In place of calculations or measurements, all entries below give a machine-learned model's estimate of what the named method would yield. Some random noise has been added.

Turning to RuB2(110) covered first with oxygen at a dose of 1.3e15 cm^-2 and then with Ir(001) (remark: not checked against measurements), the estimated DFT (r2SCAN) separation energy per unit area (after relaxation, impurity kept on the side that minimizes the energy) amounts to about 0.37 J m⁻².
With estimated hybrid DFT (HSE06), the binding energy (energy cost of separating the pair) for neutral pair from neutral constituents for Mg on Ge's site next to interstitial Cl in diamond-cubic Ge (Fd-3m) is 1.9 eV.
The estimated hybrid DFT (HSE06) result for the pair binding energy for neutral defects (positive if bound) of Ba on B's site next to F on As's site in cubic BAs (F-43m) is 4.4 eV.
When S on O's site next to interstitial Pt in tetragonal SrTiO3 (I4/mcm) is treated with estimated hybrid DFT (HSE06), the E$_{bind}$ (> 0 is attractive) for neutral defects is 0.7 eV.
Method: estimated hybrid DFT (HSE06); property: total binding energy (neutral cluster relative to all its separate neutral parts, positive if bound); structure: the dopant-decorated vacancy GaBe2V in germanium; value: about 1.94 eV.
As for a vacant site bordered by three Mg and one Ga in substitutional positions in Si (silicon), the cluster binding energy (isolated neutral vacancy and dopants minus the neutral cluster) with estimated hybrid DFT (HSE06) comes out at about 6.3 eV.
In the case of one silver atom in an interstitial position sitting between the V4As3 (relaxed from COD 1527137) film and the Si(111) surface (remark: an idealized interface), the best-site segregation energy from estimated DFT (r2SCAN) is -0.9 eV.
Our estimated hybrid DFT (HSE06) estimate of the pairing energy (positive means attraction) for neutral defects for a complex of a vanadium-for-Ca substitution and a Bi-for-F substitution in fluorite CaF<sub>2</sub> is 5.6 eV.
For the pair binding energy (energy cost of separating the pair) for neutral defects for Mo on Sn's site next to interstitial Li in alpha-SnO (P4/nmm), the estimated hybrid DFT (HSE06) value is about 0.6 eV.
